Provenance: each value below was estimated by a machine-learned model emulating the named method, and none was calculated or measured. Some random noise has been added.

Modelling interstitial Au at the buried interface of Tl-covered Ge(001) (remark: an idealized interface) with ML-predicted r2SCAN, one finds that the segregation energy (dopant energy at the best interface site minus that inside the semiconductor) is -3.0 eV.
ML-predicted HSE06 puts the neutral-pair binding energy for a single Bi atom replacing Ge and Ga at a site normally held by Ge on neighbouring sites in SiGe, ordered as zinc blende (the real alloy is random) at 1.27 eV.
In ML-predicted HSE06, the binding energy associated with Au at an interstitial site and a single Cr interstitial in adjacent positions in the quartz-type GeO2 lattice (remark: all defects neutral) is about 2.6 eV.
Here the association energy (energy released on pairing, with all species neutral) for interstitial Li immediately neighbouring Sr on the Si sublattice in SiGe, ordered as zinc blende (the real alloy is random) is given by ML-predicted HSE06 as 2.1 eV.
This section concerns Ag(111) in contact with VSi2(11-21) (C40 structure) across an interface containing O at a dose of 7.6e14 cm^-2 (remark: not checked against measurements), whose interfacial work of separation in ML-predicted r2SCAN is 0.7 J/m².
ML-predicted r2SCAN+rVV10 | the Nb(110)/rutile-type MgF2(101) junction incorporating Si at 0.80 monolayer coverage (remark: this method failed a lab check: a work of adhesion's change between two substrates) | relaxed work of separation (cost per unit area of detaching the film, with the impurity on the more favourable face) | 0.6 J/m2
For the pair binding strength (energy by which the neutral pair lies below its separate neutral constituents) for one Ti atom in an interstitial position and the V_O defect on neighbouring sites in bixbyite Y2O3, the ML-predicted HSE06 value is 1.3 eV.
ML-predicted r2SCAN | In(101) in contact with fluorite-type BaF2(111) across an interface containing 0.57 ML of H (remark: not checked against measurements) | work of separation after relaxation | 0.0 J/m2
Our ML-predicted r2SCAN estimate of the segregation energy (dopant energy at the best interface site minus that inside the semiconductor) for the Be-on-Si substitution at the junction of TiAl and Si(111) (remark: an idealized interface) is -1.51 eV.
The predicted binding energy of the added interstitial for a single Al interstitial held at a monovacancy with four Mg substituted in its first shell in Ge (remark: all defects neutral), using ML-predicted HSE06, is about 3.5 eV.
Here the neutral binding energy (referenced to the two isolated neutral defects, positive if pairing is favoured) for a defect pair in Si (Fd-3m) with Ge on the Si sublattice next to the Co_i defect is given by ML-predicted HSE06 as 0.1 eV.
Note on interstitial Hf in the interfacial region of Sc2Pt (relaxed from COD 2106085)/Si(001) (remark: an idealized interface): segregation energy (dopant energy at the best interface site minus that inside the semiconductor) with ML-predicted r2SCAN is about -2.65 eV.
For interstitial C and an interstitial F atom in adjacent positions in the CeO2 lattice, the neutral-state binding energy at the ML-predicted HSE06 level of theory is about 1.3 eV.
Next is Sb substituting for As next to Ba occupying one Ga site in InGaAs2, where ML-predicted HSE06 puts the defect-pair binding energy (all species neutral, positive for attraction) at about 0.0 eV.
Note that the ML-predicted HSE06 pairwise binding energy for one S atom in an interstitial position directly beside the Fe interstitial in bulk 2H-WS2 (remark: all defects neutral) is about 1.0 eV.
Method: ML-predicted HSE06; property: capture energy (drop in energy on adding one neutral interstitial to the neutral cluster); structure: the Hf_i defect added to a vacancy decorated with three Bi on adjacent substitutional sites in Ge; value: about 1.2 eV.
With ML-predicted HSE06, the attachment energy (one extra neutral interstitial joining a neutral cluster, positive if bound) for germanium containing the Al_i defect attached to a complex of one vacancy and four N on adjoining lattice sites is 2.7 eV.
Within ML-predicted HSE06, the binding energy for the Sc-on-Si substitution adjacent to In occupying one Ge site in SiGe (F-43m) (remark: all defects neutral) comes to 0.7 eV.
